None of the values below was calculated or measured; each is a machine-learned estimate of what the named method would yield. Some random noise has been added.

Density functional theory with ML-estimated r²SCAN puts the dopant segregation energy (best interface site relative to the semiconductor interior, negative if the interface is preferred) for the a-Zr0.8Sc0.2O1.9/Ge(001) interface with the P-on-Ge substitution (remark: an idealized interface; a learned potential made the glass) at -1.24 eV.
For the W interstitial at the plane of contact between a-Si0.6Ca0.4O1.16N0.29 and SiGe(001) (remark: an idealized interface; a learned potential made the glass), the bulk-to-interface segregation energy at the ML-estimated r²SCAN level of theory is about -0.14 eV.
Entry for Nb at an interstitial site at the junction of Mo2N and Ge(001) (remark: an idealized interface): ML-estimated r²SCAN best-site segregation energy (interface minus semiconductor interior) = about -2.82 eV.
Result for the Be_Si substitutional defect placed at the Y5Ge3-on-Si(111) interface (remark: an idealized interface), ML-estimated r²SCAN level, interface segregation energy (lowest-energy interface site minus semiconductor bulk site): -1.85 eV.
Next is Au at an interstitial site at the SiGe(110) face beneath a layer of HfIr3 (remark: an idealized interface), where ML-estimated r²SCAN puts the best-site segregation energy at -2.01 eV.
The segregation energy (final minus initial energy as the dopant leaves the semiconductor interior for the best interface site) that ML-estimated r²SCAN assigns to the HfGe/Ge(110) heterointerface hosting the Mg_Ge substitutional defect (remark: an idealized interface) is -1.4 eV.
The table lists the ML-estimated r²SCAN segregation energy per dopant atom for the GdSi2 (ThSi2 type)/Si(001) heterointerface hosting a substitutional In atom (remark: an idealized interface) as about -1.9 eV.
Modelling the Zn_Si substitutional defect in the interfacial region of VN/Si(111) (remark: an idealized interface) with ML-estimated r²SCAN, one finds that the segregation energy is -1.3 eV.
The bulk-to-interface transfer energy (dopant energy at the best interface site minus that in the semiconductor) for Se on a host lattice site at an interface site in the ZrAs/Si(111) stack (remark: an idealized interface), according to ML-estimated r²SCAN, is -1.7 eV.
Our ML-estimated r²SCAN estimate of the segregation energy for interstitial N where WC (WC type) meets Si(001) (remark: an idealized interface) is -1.66 eV.
The ML-estimated r²SCAN prediction for the interface segregation energy (referenced to the dopant inside the semiconductor, negative if the best interface site attracts it) of the N_i defect where a-Al2Mg2O5 meets Si(001) (remark: an idealized interface; a learned potential made the glass) is about -0.9 eV.
